Rough figures, taken from calculations and perturbed at random

| Compound | Symmetry | System | Theory | Result |
|---|---|---|---|---|
| θ-Al2O3 | - | vacancy-mediated Mg_Al (V_Al partner) with charge -4 | approximate r2SCAN | long-range migration barrier (along [0 1 0]) 2.3 eV |
| ZnSe | F-43m | Cr migration by the interstitial mechanism, zinc-blende, charge +1, unpaired electrons: 5 | approximate r2SCAN | energy barrier for diffusion (excluding formation) (in all three dimensions) 0.62 eV |